ML-r2SCAN gives CaIn2O4 in Imma a total (electronic + ionic) dielectric constant of 11. ML-r2SCAN predicts that trigonal yttrium(III) fluoride in P-3c1, #165 has a total (electronic + ionic) dielectric constant of 15. ML-r2SCAN predicts that tetragonal BaBi2SiS6 in I4/mmm, #139 has a total (electronic + ionic) dielectric constant of 53. ML-r2SCAN predicts that orthorhombic trititanium tetranitride in Pnma, #62 has a total (electronic + ionic) dielectric constant of 139. ML-r²SCAN+U and HSE06 predicts that tetragonal Li3Ni2F7 in I4/mmm, #139 has a total (electronic + ionic) dielectric constant of 8. ML-HSE06 gives rhombohedral BaSrHg2O4 in R-3m, #166 a total (electronic + ionic) dielectric constant of 8. ML-r2SCAN predicts that tetragonal KSr3SbO6 in I4/m, #87 has a total (electronic + ionic) dielectric constant of 12. ML-r2SCAN gives monoclinic LaHfO2(AsO4) in P21/c, #14 a total (electronic + ionic) dielectric constant of 15. ML-r²SCAN and r²SCAN+rVV10 gives orthorhombic BaAgScSe2S in Cmcm, #63 a total (electronic + ionic) dielectric constant of 20. ML-r²SCAN and r²SCAN+rVV10 gives tetragonal Rb2SrCaAs2 in P-4m2, #115 a total (electronic + ionic) dielectric constant of 11. ML-r2SCAN predicts that Rb2HgGeO4 in I-4 has a total (electronic + ionic) dielectric constant of 10. ML-r2SCAN predicts that triclinic KNaMoSO7 in P-1, #2 has a total (electronic + ionic) dielectric constant of 7. ML-r2SCAN predicts that monoclinic SnNbF6 in P21/c, #14 has a total (electronic + ionic) dielectric constant of 16. ML-r²SCAN and r²SCAN+rVV10 gives triclinic MoWSe2O2 in P1, #1 a total (electronic + ionic) dielectric constant of 13. ML-r2SCAN gives monoclinic ordered Mg0.5Cd0.5O in C2/c, #15 a total (electronic + ionic) dielectric constant of 15. ML-r2SCAN gives Sr3MoO6 in C2/m a total (electronic + ionic) dielectric constant of 27.